Formula, Symmetry, Functional, Result
Hf4 Sm4 V1, P1, ML-r2SCAN, plasma energy 1.80 eV
Cs2 Cu5 Li1 Se6, Pmn2_1, ML-r2SCAN, plasma energy 2.08 eV
S8 Sc3 Y4, R-3m, ML-r2SCAN, r2SCAN plasma frequency 4.39 eV
Fe6 Mg1 Mo3 Nb2, I4/mmm, ML-r2SCAN, plasma energy 2.59 eV
Co1 Ir1 Ti4, P3m1, ML-r2SCAN, plasma energy 2.54 eV
La2ScHfP4, P2/m, ML-r2SCAN, plasma energy 3.90 eV
Al4 Na1 W3 Y1 Zn3, P1, ML-r2SCAN, plasma energy 2.55 eV
Fe10 Mn3 Ni5 Si2, P3m1, ML-r2SCAN, plasma energy 3.93 eV
B4 La2 Pd1 Rh3, P-4m2, ML-r2SCAN, plasma energy 3.76 eV
B1 In2 N1 Sc4, P-3m1, ML-r2SCAN, plasma energy 3.66 eV
Al4 In5 Mg2 Pd1 Rh4, C2/m, ML-r2SCAN, plasma energy 4.38 eV
Pd12 Sb1 Y3, P4/mmm, ML-r2SCAN, plasma energy 3.09 eV
Ir1 Mo1 V14, P4/mmm, ML-r2SCAN, plasma energy 6.01 eV
Fe3Te, P4/nmm, "ML-r²SCAN+rVV10, from the Fermi surface", mean plasma energy ħω_p 3.74 eV
Al1 Au1 Lu1, Pnma, ML-r2SCAN, plasma energy 4.00 eV
Cr1 Cu1 Pd1 Se6 Ti1, Cmcm, ML-r²SCAN+rVV10, plasma energy 2.06 eV
Co2 Ti1 V1, P4/mmm, ML-r2SCAN, plasma energy 3.72 eV
Y3Sc5NiPd4Pt3, Fm-3m, ML-r2SCAN, plasma energy 4.25 eV
Pt1 Tb2 Zn1, Fdd2, ML-r2SCAN, plasma energy 2.65 eV
Au8 Ca2 Ge4 Pb1 Sn1, P4/m, ML-r2SCAN, plasma energy 4.33 eV
Hf1 Ni6 Si4, P-6m2, ML-r2SCAN, plasma energy 3.18 eV
Hf3 Lu2 Si4, Pnma, ML-r2SCAN, plasma energy 2.08 eV
Mg1 Rh5 Ta4, P4/mmm, ML-r2SCAN, plasma energy 5.90 eV
Si5 Sr3 V5, Fm-3m, ML-r2SCAN, plasma energy 1.48 eV